Calculated results with some random noise added

approximate DFT-HSE06 run on ordered Hf0.5Zr0.5O2 [Pc], hydrogen–yttrium complex (H_i–Y_Zr), ordered alloy structure finished: binding energy of the complex (isolated defects minus complex) for (Y_Zr–H_i)^2- formed from Y_Zr^- + H_i^- = 0.1 eV
approximate DFT-r2SCAN run on 4H-CSi, migration of the As_Si–V_Si pair, charge state -2, unpaired electrons: 1 finished: migration barrier in the (0 0 1) plane = 3.3 eV
approximate DFT-HSE06 run on α-quartz O2Si, nitrogen–magnesium complex (NO–MgSi) (remark: Mg_Si–N_O can rearrange into a lower defect; the host may rearrange around Mg_Si(0)) finished: binding energy of the complex (isolated defects minus complex) for (Mg_Si–N_O)^0 formed from Mg_Si^0 + N_O^0 = 3.01 eV
approximate DFT-HSE06 run on wurtzite AlN, lithium–carbon complex (LiAl–CN) (remark: C_N–Li_Al(+3) can rearrange into a lower defect; C_N–Li_Al can rearrange into a lower defect) finished: binding energy of the complex (isolated defects minus complex) for (C_N–Li_Al)^3+ formed from C_N^+ + Li_Al^+ + h⁺ = 5.54 eV